Estimated by a model fitted to DFT

Fm3̄m thallium hexachloroplatinate (100) grown on C2/c gadolinium niobate (110) | ML-predicted r2SCAN+rVV10 | work of separation: 0.41 J/m²
Im-3m Na(110) on Pm-3m MgAu(111) | ML-predicted r2SCAN+rVV10 | work of separation: 1.36 J/m²
Pnnm Ti₂Se(110) grown on Fd3̄m germanium(111) | ML-predicted r2SCAN+rVV10 (remark: this method failed a lab check: work of separation) | work of separation: 2.69 J/m²
I4̄2d magnesium germanium arsenide (001) grown on Pm3̄m barium stannate (100) | ML-predicted r2SCAN+rVV10 | work of separation: 1.67 J/m²
F4̄3m TaRuSb(110) grown on Fd3̄m lanthanum zirconate (110) | ML-predicted r2SCAN+rVV10 | work of separation: 1.13 J/m²
P6₃/mmc vanadium aluminum carbide (0001) grown on P3̄m1 titanium ditelluride (0001) | ML-predicted r2SCAN+rVV10 | work of separation: 2.11 J/m²
R3̄m bismuth(0001) grown on P6₃/mmc Ti₂GaN(101̄0) | ML-predicted r2SCAN+rVV10 | work of separation: 1.03 J/m²
Pa3̄ copper disulfide (110) grown on P2₁/m niobium triselenide (001) | ML-predicted r2SCAN+rVV10 | work of separation: 0.45 J/m²
Cmcm Pd3Te2(010) on F-43m TiCoSb(110) | ML-predicted r2SCAN+rVV10 (remark: this method failed a lab check: work of separation) | work of separation: 2.12 J/m²
Im3̄m niobium(110) grown on Pnma lithium phosphate (110) | ML-predicted r2SCAN+rVV10 (remark: this method failed a lab check: work of separation) | work of separation: 0.81 J/m²
I4/mcm dizirconium silicide (211) grown on Fm3̄m germanium telluride (111) | ML-predicted r2SCAN+rVV10 (remark: this method failed a lab check: work of separation) | work of separation: 1.93 J/m²
Mg(0001) on Ta2C(01−11) (anti-CdI2 structure) | ML-predicted r2SCAN+rVV10 (remark: this method has passed no lab check, and failed one on pairs that react) | work of separation: 2.49 J/m²